At the ML-r²SCAN level, MgBa2CrN4 (space group Pmn21) shows a distance to the next conduction band of 0.09 eV.
At the ML-r2SCAN+rVV10 level, ordered La2Mg0.5Hg0.5S4 (space group C222) shows a hydrostatic bulk modulus of 66 GPa.
At the ML-r²SCAN level, RbCaZn2As2O2 (space group Cm) shows an elastic constant (C33) of 68 GPa.
According to ML-r²SCAN, NbAu4Zn3 (space group R-3m) has a mean interband ε2 from 800 to 2500 nm of 43.0.
At the ML-r²SCAN level, Y2Ir3In5 (space group Cmc21) shows a states at Fermi level with spin-orbit coupling of 0.549 per eV per atom.
At the ML-r²SCAN level, Ca2SnP3Au2 (space group Cmcm) shows a longitudinal sound speed of 4.02 km/s.
According to ML-r2SCAN+rVV10, SrY21Nb2Bi7O48 (space group P1) has a distance to the next valence band of 0.113 eV.
At the ML-r²SCAN level, Sr6Ga7S16Br (space group I-42d) shows an electron mass (in the ab plane) of 0.47 m_e.
At the ML-r2SCAN+rVV10 level, Cs2NiP3S8 (space group P21/c) shows a gap slope with pressure of -28 meV/GPa.
According to ML-r2SCAN+rVV10, BaSbCuTe3 (space group P21/m) has a distance to the next conduction band of 0.27 eV.
At the ML-r2SCAN+U shifted to the HSE06 gap level, MgNi4BiO8 (space group P-1) shows an onset of direct absorption at 10 per μm of 2.19 eV.
According to ML-r²SCAN, La2Pd3AlGe4 (space group P-4m2) has an absorption of a small sphere in water (700 to 1350 nm) of 7.36 μm²/μm³.